Machine-learning estimates for possibly hypothetical materials (not simulated directly):

[ML-HSE06] tungsten trioxide (WO3) [No. 11], niobium replacing tungsten (Nb_{W}) (remark: further charges may be stable): acceptor ionization energy (0/−1) = 1.1 eV
[ML-DD-RSH-CAM] InGaP2 [R3m], Mg on In's site (remark: further charges may be stable): acceptor ionization energy (0/−1) = 0.0 eV
[ML-HSE06] Ag2ZnSiTe4 [I-4], N on Te's site (remark: further charges may be stable): acceptor ionization energy (0/−1) = 0.0 eV
[ML-HSE06] C15H13N3O2S [P-1], B on C's site (remark: further charges may be stable): acceptor ionization energy (0/−1) = 1.9 eV
[ML-HSE06] barium tungstate (BaWO4) [No. 88], oxygen self-interstitial (O_{i}) (remark: further charges may be stable): acceptor ionization energy (0/−1) = 3.3 eV
[ML-HSE06] HgCu2SiTe3Se [No. 8], oxygen replacing tellurium (O_{Te}) (remark: further charges may be stable): acceptor ionization energy (0/−1) = 0.8 eV
[ML-r²SCAN+rVV10 with HSE06 band edges] As2SeS2 [No. 14], tin replacing arsenic (Sn_{As}) (remark: further charges may be stable): acceptor ionization energy (0/−1) = 0.7 eV
[ML-r²SCAN+rVV10 with HSE06 band edges] RbPaSe2S [P4/mmm], S on Se's site (remark: further charges may be stable): acceptor ionization energy (0/−1) = 1.8 eV
[ML-DD-RSH-CAM] FeNbAs [No. 216], nitrogen replacing arsenic (N_{As}) (remark: further charges may be stable): acceptor ionization energy (0/−1) = 0.8 eV
[ML-HSE06] RhLi3F6 [No. 33], fluorine self-interstitial (F_{i}) (remark: further charges may be stable): acceptor ionization energy (0/−1) = 1.8 eV
[ML-HSE06] AgCsSiAs2 [No. 67], cesium vacancy defect (Vac_{Cs}) (remark: further charges may be stable): acceptor ionization energy (0/−1) = 0.0 eV
[ML-DD-RSH-CAM] potassium hexafluorostannate (K2SnF6) [No. 164], fluorine vacancy defect (Vac_{F}) (remark: further charges may be stable): acceptor ionization energy (0/−1) = 9.2 eV